Machine-learning estimates, not calculations

[ML-predicted r²SCAN+rVV10] P4132 Ta3Al2C(100) on Pm-3m LaPb3(100): work of separation = 2.6 J/m^2